Estimates from a network trained on simulations for real and hypothetical materials (not simulated directly):

a NaTa$_{0.5}$Sb$_{0.5}$O$_{3}$/Ba$_{0.5}$Ca$_{0.5}$SnO$_{3}$ heterostructure, pseudomorphic on SrTiO$_{3}$(001) was studied in an ML model of a dielectric-dependent hybrid + SOC (remark: this method failed a lab check), where its electron barrier from the first layer into the second equals -0.96 eV.
Within ML-r2SCAN+rVV10, tetragonal PbTiO$_{3}$(100) grown on TiO$_{2}$(112) (I4$_{1}$/amd) (remark: this method failed a lab check) is found to have a work of separation of 1.32 J/m².
intermetallic Sr$_{2}$TaLiGa$_{4}$ (Amm2, no. 38) was studied in ML-r²SCAN, where its formation energy equals -0.34 eV/atom.
hafnium(IV) bromide (HfBr$_{4}$) (Fdd2, no. 43) was studied in ML-HSE, where its hole mass equals 2.72 m_e.